an ML model of the study of adsorption in HSE06+D4 (starting from r2SCAN+rVV10's structures) gives the (100) cubic SrFe₂ surface (Fd3̄m) a CO adsorption energy (HSE06+D4) of -2.5 eV.
an ML model of the study of adsorption in HSE06+D4 (starting from r2SCAN's structures) gives the (010) orthorhombic Ag₂BaSiO₄ surface (Fmm2) a CO adsorption energy (HSE06+D4) of -0.9 eV.
an ML model of the study of adsorption in HSE06+D4 (starting from r2SCAN's structures) gives the (001) tetragonal Li₂TmAg₂ surface (I4/mmm) a HSE06+D4 adsorption energy of oxygen of -2.4 eV.
ML-r2SCAN gives the (0001) surface of WTc (R-3m) a H adsorption energy (r2SCAN) of -0.8 eV.
ML-RPBE gives the (21̄1̄3) trigonal GeIr₂PdTe₆ surface (P3̄1m) an adsorption energy of atomic carbon at the GGA-RPBE level of 3.8 eV.
ML-RPBE gives the (101̄1) trigonal YAl₂S₂ surface (P3̄m1) an OOH adsorption energy (RPBE) of 2.5 eV.
an ML model of the study of adsorption in HSE06 (starting from r2SCAN's structures) gives the (001) orthorhombic Bi₂B₄O₉ surface (Pbam) a HSE06 adsorption energy of H of 0.7 eV.
ML-r2SCAN predicts that the (211) cubic Ir₃Sn₇ surface (Im3̄m) has a H adsorption energy (r2SCAN) of -0.3 eV.
an ML model of the study of adsorption in HSE06+D4 (starting from r2SCAN's structures) gives the (111) orthorhombic NaCoP surface (Pnma) a HSE06+D4 adsorption energy of fluorine of -1.5 eV.
ML-RPBE gives the (001) monoclinic Ag₂HgTiSe₂S₂ surface (C2) an adsorption energy of atomic hydrogen at the GGA-RPBE level of 0.7 eV.
ML-RPBE predicts that the (101) orthorhombic Zn₃Ge surface (Pmmn) has a CH₃ adsorption energy (RPBE) of 1.0 eV.
ML-RPBE gives the (001) tetragonal RuSr₂Sn surface (P4₂/mnm) an adsorption energy of atomic carbon at the GGA-RPBE level of 2.9 eV.